Approximate values: calculated results with some random noise added.

For reference, the approximate r²SCAN energy of vacancy formation for Si migration by the vacancy mechanism in W (Im-3m, bcc, on W's site, paired with a vacancy of W) is 4.0 eV.
Q: What is the approximate r²SCAN energy of vacancy formation for the Mo–vacancy pair moving on the Ti sublattice in Ti (P63/mmc, no. 194, hcp)? A: about 2.20 eV.
Checked the approximate r²SCAN energy of vacancy formation for the In–vacancy pair moving on the Al sublattice in Al (Fm-3m, no. 225, fcc) and got 1.31 eV.
What does approximate r²SCAN give for the energy of vacancy formation of Pd migration by the vacancy mechanism in Rh (Fm-3m, fcc, on Rh's site, paired with a vacancy of Rh)? about 1.6 eV.
Our approximate r²SCAN estimate of the energy of vacancy formation for the Sn–vacancy pair moving on the Nb sublattice in Nb (Im-3m, no. 229, bcc) is about 2.89 eV.
In this work, the energy of vacancy formation for the vanadium–vacancy pair moving on the Ta sublattice in Ta (Im-3m, no. 229, bcc) at the approximate r²SCAN level is 2.96 eV.
The approximate r²SCAN value of the energy of vacancy formation for the Mo–vacancy pair moving on the Ru sublattice in Ru (P63/mmc, no. 194, hcp) is about 3.23 eV.
Q: What is the approximate r²SCAN energy of vacancy formation for the Ag–vacancy pair moving on the Pt sublattice in Pt (Fm-3m, no. 225, fcc)? A: 0.52 eV.
In this work, the energy of vacancy formation for the Cu–vacancy pair moving on the Au sublattice in Au (Fm-3m, no. 225, fcc) at the approximate r²SCAN level is 0.37 eV.
We report the approximate r²SCAN energy of vacancy formation for the Pt–vacancy pair moving on the Ru sublattice in Ru (P63/mmc, no. 194, hcp) as about 2.78 eV.
Method: approximate r²SCAN; property: energy of vacancy formation; structure: the Zn–vacancy pair moving on the Mo sublattice in Mo (Im-3m, no. 229, bcc); value: 3.25 eV.
For reference, the approximate r²SCAN energy of vacancy formation for the vanadium–vacancy pair moving on the Ru sublattice in Ru (P63/mmc, no. 194, hcp) is 3.19 eV.
For the energy of vacancy formation for the In–vacancy pair moving on the Cu sublattice in Cu (Fm-3m, no. 225, fcc), the approximate r²SCAN value is about 0.87 eV.
